Learned estimates of DFT results (not simulated directly).

Task: estimate the ML-r²SCAN+rVV10 result for a-Y0.37Al0.33Si0.3O1.65 (remark: a learned potential made the glass).
Answer: elastic modulus 105 GPa

Task: estimate the ML-r²SCAN+rVV10 result for a-Nb0.74Ti0.26O2.37 (remark: a learned potential made the glass).
Answer: elastic modulus 77 GPa

Q: What does ML-r²SCAN+rVV10 give for a-Ge37Se33Te30 (remark: a learned potential made the glass)?
A: The elastic modulus is 21.1 GPa.

Task: estimate the ML-r²SCAN+rVV10 result for amorphous Zr55Bi28Nb10Ta7 oxide (remark: a learned potential made the glass).
Answer: elastic modulus 96 GPa

Task: estimate the ML-r²SCAN+rVV10 result for a-Zn0.42Al0.28Si0.19In0.11O1.385 (remark: a learned potential made the glass).
Answer: elastic modulus 99 GPa

Q: What does ML-r²SCAN+rVV10 give for a-Si0.37Ba0.36Hf0.27O1.64 (remark: a learned potential made the glass)?
A: The elastic modulus is 64 GPa.

Q: What does ML-r²SCAN+rVV10 give for a-Si0.79Ca0.21OxNy (N/(N+O) = 0.18) (remark: a learned potential made the glass)?
A: The elastic modulus is 87 GPa.

Q: What does ML-r²SCAN give for B16Co63Zr21 metallic glass (remark: a learned potential made the glass; the modulus is about 15% above a fully relaxed glass's)?
A: The elastic modulus is 146 GPa.

Q: What does ML-r²SCAN+rVV10 give for a-Ge0.6Ga0.24W0.16O2.04 (remark: a learned potential made the glass)?
A: The elastic modulus is 45.3 GPa.

Task: estimate the ML-r²SCAN+rVV10 result for a-Si0.5B0.29W0.11Al0.1O1.915 (remark: a learned potential made the glass).
Answer: elastic modulus 47.6 GPa

Task: estimate the ML-r²SCAN+rVV10 result for amorphous Al46Si33Ca21 oxide (remark: a learned potential made the glass).
Answer: elastic modulus 89 GPa

Q: What does ML-r²SCAN+rVV10 give for a-W0.72Ba0.28OxNy (N/(N+O) = 0.22) (remark: a learned potential made the glass)?
A: The elastic modulus is 48.6 GPa.

Q: What does ML-r²SCAN+rVV10 give for a-Bi0.69Al0.31OxNy (N/(N+O) = 0.05) (remark: a learned potential made the glass)?
A: The elastic modulus is 57 GPa.

Task: estimate the ML-r²SCAN+rVV10 result for amorphous W73Hf27 oxynitride with 26% N (remark: a learned potential made the glass).
Answer: elastic modulus 83 GPa

Q: What does ML-r²SCAN give for a-Nb12P66Si22 (remark: a learned potential made the glass; the modulus is about 15% above a fully relaxed glass's)?
A: The elastic modulus is 76 GPa.

Task: estimate the ML-r²SCAN result for Al3Co17Ti18W62 metallic glass (remark: a learned potential made the glass; the modulus is about 15% above a fully relaxed glass's).
Answer: elastic modulus 179 GPa